A fitted model's guesses (not simulated directly):

At the ML-r2SCAN level, hexagonal Ta$_{4}$Co$_{3}$ (space group P6/mmm) shows an ε$_{2}$^inter(3 eV) of 20. At the ML-r2SCAN level, rhombohedral La$_{2}$Zn$_{5}$FePt$_{4}$ (space group R3) shows an ε$_{2}$^inter(3 eV) of 12. At the ML-r2SCAN level, cubic Y$_{7}$In (space group Fm-3m) shows an ε$_{2}$^inter(3 eV) of 8. At the ML-r2SCAN+rVV10 level, orthorhombic CaHf$_{3}$Bi$_{4}$ (space group Fmmm) shows an ε$_{2}$^inter(3 eV) of 15. According to ML-r2SCAN+rVV10, tetragonal Y$_{6}$InSn$_{6}$Te$_{9}$As$_{5}$ (space group P4/mmm) has an ε$_{2}$^inter(3 eV) of 16. At the ML-r2SCAN+rVV10 level, trigonal Ca$_{6}$InB$_{2}$Te$_{3}$ (space group P3m1) shows an ε$_{2}$^inter(3 eV) of 5.7. At the ML-r2SCAN level, tetragonal CaSc$_{3}$Zn$_{4}$ (space group P4/mmm) shows an ε$_{2}$^inter(3 eV) of 11. At the ML-r2SCAN level, CaAl4 (space group Imma) shows an ε$_{2}$^inter(3 eV) of 16.